Rough figures, taken from calculations and perturbed at random.

The lowest energy found relative to the nearest pair (charge -3, 3.88 Å apart) that approximate r2SCAN assigns to a N substitutional on O adjacent to a Mg substitutional on Zr in monoclinic ZrO2 (P21/c) is -0.30 eV.
Turning to a Ga vacancy adjacent to a Sn substitutional on Ga in β-Ga2O3 (C2/m) (remark: Sn_Ga–v_Ga can rearrange into a lower defect), the approximate HSE06 transition level above valence band (0/-2) amounts to about 1.82 eV.
For a Zr vacancy adjacent to a Hf substitutional on Zr in m-ZrO2 (remark: the host may rearrange around Hf_Zr–v_Zr(-1); Hf_Zr–v_Zr can rearrange into a lower defect), we find the approximate HSE06 metastable transition level below conduction band (-1/-2) to be 3.44 eV.
Modelling a H interstitial defect adjacent to a substitutional Ge impurity in C (Fd-3m) (remark: Ge_C–H_i(0) is lower with its parts further apart) with approximate r2SCAN, one finds that the transition level above valence band (+1/0) is about 1.72 eV.
Approximate HSE06 with spin–orbit coupling predicts the hole barrier from the first layer into the second for In0.875Ga0.125As0.75Sb0.25/Al0.625Ga0.375Sb on GaSb(001) to be about -0.12 eV.
Approximate HSE06 metastable transition level above valence band (+2/+1) for a H interstitial defect adjacent to a Hf substitutional on Y in cubic Y2O3: 4.68 eV.
Our approximate r2SCAN estimate of the unrelaxed work of separation for Al2O3 covered by crystalline HfVN2 (remark: a learned potential made the glass) is about 1.40 J/m².
Turning to Au diffusing interstitially in garnet Y3Al5O12 (q = -1) (remark: r2SCAN's barrier changed by +0.37 eV from the smaller supercell to the larger, so it may not be converged in the cell's size; In r2SCAN a form with the displaced host atom further from the guest, or the host further rearranged, lies up to 0.9 eV below the lowest compact form), the approximate HSE06 migration barrier (in all three dimensions) amounts to about 1.31 eV.
